Estimates, from a fitted model

# ML-estimated bulk modulus [GPa]; ML-estimated melting point [K]; ML-estimated mean atomic volume [Å³]; ML-estimated formation enthalpy [eV atom⁻¹]; ML-estimated Debye temperature [K]
Cd₆GdSbP₄ is 63 1200 23.5 -0.42 226
Ir₄Si₅ is 217 1800 14.32 -0.61 337
CuSb₃ [Im3̄, No. 204] is 55 680 27.5 0.00 219
CsRb₂O₃H₃ is 19.9 640 16.98 -1.44 188
Ca₀.₉₉Sr₀.₀₁CO₃ is 70 1300 11.83 -2.53 497
AgP₃ is 59 1000 19.82 -0.07 322
Mg2TiSe4 [P4122] is 54 1300 22.6 -1.34 277
RuBiCuO is 115 1200 16.23 -0.47 195
Mg₂S₄Si is 60 1500 19.82 -1.37 420
Sr₃N is 21.7 1000 36.8 -0.51 158
MoGaSi is 168 1700 14.45 -0.35 518
Co₄Si₅ is 187 1500 12.00 -0.40 570
CNi [Im3̄m, No. 229] is 229 1400 8.52 0.27 544
Zn₀.₉₈Mn₀.₀₂Se is 64 1700 22.8 -0.85 272
Yb2H6C10O11 is 28.3 790 10.92 -1.17 310
Ag₃Se₂As is 47.2 840 21.7 -0.12 154
iridium(II) sulfide is 191 1700 15.41 -0.36 279
Cr3O is 171 1800 11.08 -0.78 504
Ba0.92Ni4Sn1.89Sb10.11 is 77 1100 23.6 -0.31 253
PdFe₄Sb₁₂ is 94 1000 21.6 -0.14 290
Tb₂Li₃B₃O₉ is 101 1500 10.25 -3.05 491
Al₁.₆₉Ga₀.₃₁O₃ is 236 2000 8.86 -3.29 894
NaSrZn2F7 [Fd-3m] is 65 1100 13.14 -3.12 340
Ba₃Se₂ is 33.9 1600 37.5 -1.82 171
ScRh₀.₉Ir₀.₁ is 153 2000 16.46 -0.97 362
AsTe2 [Fd-3m] is 34.2 650 28.6 0.00 166
Al₀.₇₂Be₀.₀₈Co₆.₃₂W₀.₈₈ is 212 1500 11.51 -0.09 457
YRbPHO₅ is 57 1300 13.40 -2.81 380
NaCuCTeO₅ is 37.2 850 13.17 -1.34 297
TiCoC4O4F3 is 18.7 670 15.32 -1.54 288
V₀.₉₁₁₈Nb₀.₀₅₈₂Sb₂ is 88 1300 20.4 -0.18 265
Ga₂CaSi₂ is 66 1100 20.8 -0.33 395